# Approximate values from a learned model for possibly hypothetical materials (not calculations)

The point defect Vac_{O} in inverse trirutile Mn₂TeO₆ (P4₂/mnm) was studied in ML-HSE (remark: further charges may be stable), where its charge-state transition level (-/0) referenced to the VBM equals 1.9 eV.
Au(001) on Nb-ended Nb2AlC(0001) (211 MAX structure) was studied in ML-r2SCAN+rVV10 (remark: this method failed a lab check), where its interface separation energy equals 4.3 J/m^2.
CaIn on amorphous ZrO2 with 7 O/nm² between them was studied in ML-r²SCAN (remark: a learned potential made the glass), where its rigid work of separation equals 3.3 J/m^2.
amorphous Ni63Ta20Si10Ge7 was studied in ML-r²SCAN (remark: a learned potential made the glass; the modulus is about 15% above a fully relaxed glass's), where its Young's modulus equals 146 GPa.